Estimates for ideal, clean interfaces

formula	method	remark	ideal work of separation [J/m^2]
P63mc ZnO(11-20) on R-3 MnTiO3(01-12)	estimated r2SCAN+rVV10	-	2.3
P4/mmm FePt(100) on P6/mmm YCu5(10-10)	estimated r2SCAN+rVV10	-	3.6
α-Pt2Si(101)/trigonal ZrSe2(0001)	estimated r2SCAN+rVV10	this method failed a lab check: work of separation	0.7
Aem2 Bi2TeO5(100) on Pm-3m CsCl(100)	estimated r2SCAN+rVV10	-	0.2
orthorhombic Pd3S(111)/rutile RuO2(100)	estimated r2SCAN+rVV10	-	1.8
Pm-3n Cr3Si(110) on Pmmn RuB2(100)	estimated r2SCAN+rVV10	-	5.3
Fm-3m NbN(100) on Fd-3m LiGa(110)	estimated r2SCAN+rVV10	-	1.5
P4/mmm FePt(001) on C2/m Ga2O3(100)	estimated r2SCAN+rVV10	this method failed a lab check: work of separation	1.1
cubic LaRu2(110)/rhombohedral Sb(0001)	estimated r2SCAN+rVV10	-	2.2
Si-terminated Mo5Si3(110) with a Sc(0001) overlayer	estimated r2SCAN+rVV10	this method has passed no lab check, and failed one on pairs that react	3.6
cubic PbTe(100)/tetragonal CdZnTe2(001) [zincblende (100)]	estimated r2SCAN+rVV10	-	0.5
bcc V(100)/rhombohedral KErS2(10-11)	estimated r2SCAN+rVV10	this method failed a lab check: work of separation	1.3